Surrogate-model predictions

1. monoclinic HfO2 (P21/c), Be on Hf's site next to Si on Hf's site: ML-DFT-HSE06 binding energy ((Be_Hf-Si_Hf)^0 formed from Be_Hf^0 + Si_Hf^0, > 0 is attractive) 1.28 eV
2. 4H-SiC, vacant Si site neighboring Sc at the C position: ML-estimated DFT-HSE06 binding energy ((Sc_C-Va_Si)^2- formed from Sc_C^- + Va_Si^-, > 0 is attractive) 3.81 eV
3. alpha-Al2O3, Te at the O position neighboring Ga at the Al position: ML-DFT-HSE06 binding energy ((Ga_Al-Te_O)^+ formed from Ga_Al^0 + Te_O^+, > 0 is attractive) 0.4 eV
4. monoclinic ZrO2 (P21/c), Na on Zr's site next to Ta on Zr's site: ML-DFT-HSE06 binding energy ((Na_Zr-Ta_Zr)^2- formed from Na_Zr^3- + Ta_Zr^+, > 0 is attractive) 0.75 eV